| formula | symmetry | system | theory | remark | result |
|---|---|---|---|---|---|
| Sc4IrPd2Au | R-3m | - | ML-r2SCAN | - | ΔE_f -0.95 eV atom⁻¹ |
| interface between crystalline MoC and a-HfSiO4 | - | - | ML-r2SCAN | a learned potential made the glass | work of separation W_sep without relaxation 0.88 J/m2 |
| In0.6875Al0.3125As0.5P0.5/In0.5Al0.5As0.875P0.125 on InP(001) | - | - | ML-HSE06 with spin–orbit coupling | this method failed a lab check | conduction-band edge of the second layer above that of the first layer 0.09 eV |
| MgNi2Bi4 | #63 | - | ML-r2SCAN+rVV10 | - | ΔE_f -0.02 eV atom⁻¹ |
| Ag4MgF6 | #128 | - | ML-r2SCAN | - | electron effective mass 0.51 m_e |
| Y5S12 | #5 | - | ML-HSE06 | - | ε_inf 6.63 |
| GdAlO3(100) [Pnma]/TbNiSb(110) [F-43m] heterojunction | - | - | ML-r2SCAN+rVV10 with HSE06 band edges | 4f levels left out | valence-band edge of the film above that of the substrate -4.20 eV |
| amorphous Ta43Sr41Sc16 oxide | - | - | ML-r2SCAN | a learned potential made the glass | formation energy -3.20 eV atom⁻¹ |
| Sn(100) on top of Ta3N5(011) | - | - | ML-r2SCAN+rVV10 with HSE06 band edges | - | Φ_Bn 0.00 eV |
| TiRu(110) [Pm-3m]/InPO4(001) [Cmcm] interface | - | - | ML-r2SCAN+rVV10 | this method failed a lab check | ideal work of separation 2.63 J/m2 |
| TlLiV2Se6 | #5 | - | ML-r2SCAN+rVV10 | - | hole effective mass 1.21 m_e |
| MgSnP2 | #55 | Sn(i) center | ML-r2SCAN with HSE06 band edges | further charges may be stable | (+/0) donor level above the valence band 1.23 eV |